Estimates for ideal, clean interfaces

formula & theory & remark & work of separation [J/m2] \\
\hline
HoTl(100) on SmSF(001) & ML-predicted r²SCAN+rVV10 & this method failed a lab check: work of separation & 2.22 \\
Bi(0001)/Si-terminated caesium chloride-type RuSi(111) stack & ML-predicted r²SCAN+rVV10 & this method has passed no lab check, and failed one on pairs that react & 0.87 \\
TmAu(111) on ZrSiS(001) & ML-predicted r²SCAN+rVV10 & - & 1.62 \\
P-3m1 ZrTe2(0001) on Pnma ZrGe(001) & ML-predicted r²SCAN+rVV10 & - & 1.03 \\